Output of a DFT surrogate for real and hypothetical materials (not calculations).

With ML-r2SCAN+rVV10, we obtain for monolayer WSe2 on AuIn2(111) a unrelaxed work of separation of 0.39 J/m².